Estimated by a model fitted to DFT

ML-predicted HSE06 gives the Mo_Hf-Sn_Si pair in hafnon, HfSiO4 a binding energy (positive if they attract) (Mo_Hf(-2) + Sn_Si(-2) → Mo_Hf–Sn_Si(-4)) of -0.53 eV.

ML-HSE06 gives the Pd_Ge-K_i pair in diamond-cubic Ge a binding energy, neutral complex from neutral partners of 0.86 eV.

ML-HSE06 predicts that the nearest-neighbour pair of Ti at a site normally held by Al and As on the N sublattice in wurtzite AlN (P63mc) has a pair binding energy (As_N(+3) + Ti_Al(+1) → As_N–Ti_Al(+4)) of -0.98 eV.

ML-estimated HSE06 predicts that Cl on As's site next to Te on As's site in cubic GaAs has a charge-conserving binding energy for Cl_As(+2) + Te_As(+1) → Cl_As–Te_As(+3) of -0.48 eV.

estimated HSE06 gives Al on Hf's site next to Fe on Zr's site in HfZrO4 (Pc) (an ordered alloy) a binding energy associated with Al_Hf(0) + Fe_Zr(+1) → Al_Hf–Fe_Zr(+1) of 0.5 eV.

surrogate HSE06 gives C substituting for Hf immediately neighbouring the K_Hf substitutional defect in HfO2 (Pca21) a binding energy (positive if they attract) (C_Hf(0) + K_Hf(-1) → C_Hf–K_Hf(-1)) of 2.2 eV.

ML-predicted HSE06 gives Sb on Si's site next to interstitial Li in diamond cubic Si (Fd-3m) a Fermi-level-dependent binding energy at the conduction band's bottom of -0.1 eV.

ML-estimated HSE06 predicts that Se occupying one O site and one Y atom in place of a host Si atom on neighbouring sites in alpha-quartz SiO2 (P3221) has a fixed-charge binding energy for Se_O(0) + Y_Si(0) → Se_O–Y_Si(0) of 2.18 eV.

ML-HSE06 predicts that the first-neighbour pair formed by the Cl interstitial and Mg substituting for B in cubic BAs (F-43m) has a binding energy (positive if they attract) (Mg_B(-1) + Cl_i(+1) → Mg_B–Cl_i(0)) of 1.1 eV.

estimated HSE06 predicts that W substituting for Zr directly beside Cl on the O sublattice in monoclinic ZrO2 (P21/c) has a binding energy associated with Cl_O(+1) + W_Zr(0) → Cl_O–W_Zr(+1) of 0.34 eV.

ML-HSE06 predicts that the B_Si-Si_i complex in β-Si3N4 has a binding energy associated with B_Si(-1) + Si_i(+1) → B_Si–Si_i(0) of 2.09 eV.

ML-HSE06 gives the Cu_i defect next to the Mg-on-Ga substitution in β-Ga2O3 a binding energy (positive if they attract) (Fermi level at the host's own trapped hole's level) of 0.44 eV.

ML-HSE06 gives a nearest-neighbor pair of interstitial Cr and a Sn atom occupying an Al site in α-Al2O3 a binding energy of the complex formed via Sn_Al(+1) + Cr_i(+1) → Sn_Al–Cr_i(+2) of -0.31 eV.

ML-estimated HSE06 gives a complex of Hf replacing a Ga atom and a Cu interstitial in wurtzite GaN a charge-conserving binding energy for Hf_Ga(+1) + Cu_i(+1) → Hf_Ga–Cu_i(+2) of -0.22 eV.

ML-estimated HSE06 gives Ga on the P sublattice with a single Zr atom replacing In as its nearest neighbour in zinc-blende InP a binding energy for Ga_P(-1) + Zr_In(+1) → Ga_P–Zr_In(0) of 0.59 eV.

surrogate HSE06 predicts that a K_i interstitial beside substitutional Li on the W sublattice in 2H-WSe2 (P63/mmc) has a binding energy (positive if they attract) (Li_W(-3) + K_i(+1) → Li_W–K_i(-2)) of 1.5 eV.

ML-estimated HSE06 gives Be on Ga's site next to Cd on Ga's site in zinc-blende GaP (F-43m) a reaction energy gain for Be_Ga(-1) + Cd_Ga(-1) → Be_Ga–Cd_Ga(-2) of -0.29 eV.

ML-estimated HSE06 predicts that the K_Ge-Ti_Ge complex in α-quartz GeO2 (P3121) has a binding energy (positive if they attract) (K_Ge(0) + Ti_Ge(0) → K_Ge–Ti_Ge(0)) of 0.89 eV.

ML-HSE06 gives Ge on Ce's site next to interstitial Cr in ceria (CeO2) (Fm-3m) a binding energy for Ge_Ce(0) + Cr_i(+4) → Ge_Ce–Cr_i(+4) of 1.09 eV.

ML-estimated HSE06 gives F on O's site next to Lu on In's site in bixbyite In2O3 a binding energy for F_O(+1) + Lu_In(0) → F_O–Lu_In(+1) of 0.06 eV.

ML-HSE06 gives the Ag-on-Zn substitution directly beside substitutional Se on the O site in InGaZnO4 (P2/m) (an ordered alloy) a Fermi-level-dependent binding energy at the valence band's top of 1.3 eV.

ML-predicted HSE06 predicts that B on Si's site next to P on Si's site in SiGe, ordered as zinc blende (the real alloy is random) has a binding energy (positive if they attract) (between neutral defects) of 1.38 eV.

ML-HSE06 predicts that the Y_La-K_i pair in hexagonal La2O3 has a binding energy with the Fermi level at the conduction band's bottom of 0.15 eV.

surrogate HSE06 predicts that one Ni atom in an interstitial position as a nearest neighbour of a single Ta atom replacing Y in bixbyite Y2O3 has a defect-pair binding energy for Ta_Y(+2) + Ni_i(0) → Ta_Y–Ni_i(+2) of 0.49 eV.

surrogate HSE06 gives B at a site normally held by Si with a single F atom replacing C as its nearest neighbour in 4H-SiC (P63mc) a complex binding energy for total charge +2 of 3.14 eV.

ML-predicted HSE06 gives N on Se's site next to Si on Se's site in zinc-blende ZnSe (F-43m) a binding energy (positive if they attract) (N_Se(-1) + Si_Se(+2) → N_Se–Si_Se(+1)) of 1.65 eV.

surrogate HSE06 predicts that F on O's site next to Ge on Sc's site in bixbyite Sc2O3 has a binding energy of the pair in charge state -4 of 1.04 eV.

ML-estimated HSE06 gives the first-neighbour pair formed by Mn substituting for Zr and a single Nb atom replacing Zr in zircon, ZrSiO4 a charge-conserving binding energy for Mn_Zr(+1) + Nb_Zr(+1) → Mn_Zr–Nb_Zr(+2) of -0.28 eV.

ML-estimated HSE06 gives a complex of I on the O site and the Zn vacancy in B4 ZnO a binding energy (positive if they attract) (I_O(+1) + v_Zn(+1) → I_O–v_Zn(+2)) of 3.58 eV.

ML-HSE06 gives Mg substituting for In next to W substituting for Ga in In0.5Ga0.5As, with In and Ga in alternate (001) planes (the real alloy is mostly random) a fixed-charge binding energy (q = +1) of 0.47 eV.

estimated HSE06 predicts that Sr at a Mg site beside In on the Mg site in rock-salt MgO has a binding energy at E_F = mid-gap of -0.06 eV.